Task: estimate the ML-DFT-r2SCAN result for the Co host with F solute at T = 600 K.
Answer: free energy change per solute atom on segregation from the bulk to grain boundaries -1.29 eV